These calculated values have been blurred a little, so none is exact.

For a system consisting of Ca migration by the vacancy mechanism in YOF (R-3m, rhombohedral, on Y's site, paired with a vacancy of Y, charge -4) (remark: The guest and the vacancy have formal charges of one sign, so they may repel, and be kept together only by the definition), the approximate HSE06 maximum E_saddle among steps that move the dopant is 2.50 eV.
If you need the maximum E_saddle among steps that move the dopant for migration of the Ti_Ir–V_Ir pair in fcc iridium (No. 225), approximate r2SCAN gives about 1.31 eV.
The maximum E_saddle among steps that move the dopant for In migration by the vacancy mechanism in AlN (P63mc, wurtzite, on Al's site, paired with a vacancy of Al, charge -3), according to approximate r2SCAN, is about 0.64 eV.
Density functional theory with approximate HSE06 puts the maximum E_saddle among steps that move the dopant for migration of the C_O–V_O pair in tetragonal tin(II) oxide (No. 129, neutral) at 1.24 eV.
Going by approximate r2SCAN, the maximum E_saddle among steps that move the dopant for migration of the P_Te–V_Te pair in zincblende zinc telluride (No. 216, +1 charge state) should be about 2.46 eV.
Within the approximate r2SCAN approximation, the maximum E_saddle among steps that move the dopant for migration of the Ag_Ti–V_Ti pair in rocksalt titanium(III) nitride (No. 225) takes the value about 0.83 eV.
The short answer is that the approximate HSE06 maximum E_saddle among steps that move the dopant for migration of the F_O–V_O pair in θ-aluminum(III) oxide (No. 12, +3 charge state) (remark: The guest and the vacancy have formal charges of one sign, so they may repel, and be kept together only by the definition) is about 2.30 eV.
For a system consisting of migration of the Ga_Zn–V_Zn pair in zincblende zinc monoselenide (No. 216, -1 charge state), the approximate HSE06 maximum E_saddle among steps that move the dopant is about 1.6 eV.
In the case of migration of the Zr_Ga–V_Ga pair in β-gallium sesquioxide (No. 12, -2 charge state) (remark: r2SCAN's barrier changed by -0.36 eV from the smaller supercell to the larger, so it may not be converged in the cell's size), the maximum E_saddle among steps that move the dopant from approximate r2SCAN is about 2.35 eV.
